A machine-learned model estimated all of the following values to approximate the stated functional; they are not calculations or measurements. Some random noise has been added.

Estimated r2SCAN segregation energy (negative when the best interface site is more stable than a site inside the semiconductor) for the Sc_i defect at an interface site in the amorphous AlLaO3/Ge(001) stack (remark: an idealized interface; a learned potential made the glass): -4.9 eV.
We consider Rh(111) on FeB-type TiSi(110) with Cr at 13.5 atoms per nm² where the two meet (remark: not checked against measurements), for which the estimated r2SCAN relaxed interfacial work of separation is 4.6 J/m².
At the estimated HSE06 level, the complex binding energy (sum of the two neutral formation energies minus that of the neutral pair) for a single S atom replacing O and a single Ta interstitial in adjacent positions in the rutile GeO2 lattice is 0.6 eV.
In estimated HSE06, the full dissociation energy (cost of separating the cluster into a vacancy and individual dopants, all neutral) associated with a monovacancy with one Sb and one Se substituted in its first shell in Si (Fd-3m) is 4.03 eV.
Applied to the N interstitial and the Se_O substitutional defect in adjacent positions in the Sc2O3 (Ia-3) lattice, estimated HSE06 gives the neutral-state binding energy as 0.5 eV.
Next is Pt at an interstitial site and Mo at an interstitial site on neighbouring sites in BAs, where estimated HSE06 puts the neutral-pair binding energy at 1.6 eV.
For a system consisting of the Sn(100)/fluorite-type CaF2(111) interface after the addition of 11.4 atoms of Mn per square nanometre (remark: not checked against measurements), the estimated r2SCAN impurity-modified work of separation is 0.17 J/m².
We report the estimated r2SCAN segregation energy per atom (most stable interface position minus a position inside the semiconductor) for an interstitial Ru atom at the plane of contact between Zr5Si3 and Si(111) (remark: an idealized interface) as -3.0 eV.
If estimated HSE06 is used for a defect pair in cuprite Cu2O with a vacancy left by a missing O atom next to one Zn atom in place of a host Cu atom, the resulting defect-pair binding energy (all species neutral, positive for attraction) is about 0.86 eV.
The estimated r2SCAN relaxed work of separation for the Ag(001)-on-rhombohedral MoB2-type MoB2(10-14) interface carrying 10.0 atoms of Al per square nanometre (remark: not checked against measurements) is about 1.9 J/m².
The estimated HSE06 neutral complex binding energy for Al at a site normally held by Si adjacent to substitutional Fe on the Si site in SiGe, ordered as zinc blende (the real alloy is random) is 0.51 eV.
According to estimated r2SCAN, the energy of segregation (dopant at the optimal interface site minus dopant in the semiconductor) for the Nb3Ge/Si(001) interface with Zr at an interstitial site (remark: an idealized interface) equals -3.3 eV.
The estimated HSE06 functional places the defect binding energy (pair and separate parts all uncharged, positive means bound) for Si substituting for O and F occupying one O site in adjacent positions in the fluorite CeO2 lattice at 1.4 eV.
The predicted neutral-pair binding energy for the first-neighbour pair formed by substitutional F on the N site and C at a site normally held by N in bulk hexagonal BN, using estimated HSE06, is 5.0 eV.
The relaxed separation work (lower of the values for leaving the impurity on the film or on the substrate) obtained with estimated r2SCAN for the Bi(0001)/V-ended aluminium diboride-type VB2(0001) junction incorporating O impurities at 1.1e15 cm⁻² (remark: not checked against measurements) is about 0.3 J/m2.
